{"formula": "ErAgSn", "sg": "P6_3mc, hexagonal", "xc": "ML-r2SCAN meta-GGA", "interband ε2 at 1.25 eV": 13.8}
{"formula": "Sc4ZrRh5", "sg": "P4/mmm, tetragonal", "xc": "ML-r2SCAN meta-GGA", "interband ε2 at 1.25 eV": 21.6}
{"formula": "V2CuSc", "sg": "P2_1/m, monoclinic", "xc": "ML-r2SCAN meta-GGA", "interband ε2 at 1.25 eV": 31.5}
{"formula": "Hf3Ti2Ge3", "sg": "P63/mcm", "xc": "ML-r2SCAN meta-GGA", "interband ε2 at 1.25 eV": 22.6}
{"formula": "Ti2Pd2Ir", "sg": "P4/mbm, tetragonal", "xc": "ML-r2SCAN meta-GGA", "interband ε2 at 1.25 eV": 27.3}
{"formula": "La3Mg2In", "sg": "Cmmm, orthorhombic", "xc": "ML-r2SCAN meta-GGA", "interband ε2 at 1.25 eV": 34.5}
{"formula": "Ca2SrZrAs4", "sg": "F-43m, cubic", "xc": "ML-r2SCAN meta-GGA", "interband ε2 at 1.25 eV": 7.0}
{"formula": "SeZn3Ga", "sg": "I4mm, tetragonal", "xc": "ML-r2SCAN meta-GGA", "interband ε2 at 1.25 eV": 20.5}
{"formula": "Sr3In3FeSnPt", "sg": "P-6m2", "xc": "ML-r2SCAN meta-GGA", "interband ε2 at 1.25 eV": 29.7}
{"formula": "P3Ag", "sg": "Pm-3m, cubic", "xc": "ML-r2SCAN meta-GGA", "interband ε2 at 1.25 eV": 21.3}
{"formula": "Y6MoIr5", "sg": "Cmmm, orthorhombic", "xc": "ML-r2SCAN meta-GGA", "interband ε2 at 1.25 eV": 30.7}
{"formula": "AcRh2Si2", "sg": "P2_1/c, monoclinic", "xc": "ML-r2SCAN meta-GGA", "interband ε2 at 1.25 eV": 23.7}